Estimates, from a fitted model

# ML-estimated band gap [eV]; ML-estimated bulk modulus [GPa]
Zn0.95Be0.05Se = 2.79 66
Fe4B3O9 = 2.97 133
Na3CrC6O6 = 2.93 33.8
Li4(ZrSe5)3 = 1.46 35.8
Na6Ge2Te7 = 1.28 17.9
Dy4Sn3Mo3S18 = 1.15 65
Eu(LiTe)3 = 1.70 27.3
GaI3Cl6 = 2.18 9.1
Rb3Ag9(VTe4)4 = 0.66 15.5
Sn0.74Ca0.26Se = 0.78 49.6
Ta2V2PtO11 = 1.87 85
Rb0.5Cs0.5SnAsS5 = 2.24 18.4
SrMnTeO6 = 2.36 101
Te0.4Rh0.67S1.6 = 1.07 88
RuSi0.22Ge0.78 = 0.17 183
Ge0.25Sn0.75S2 = 2.74 20.1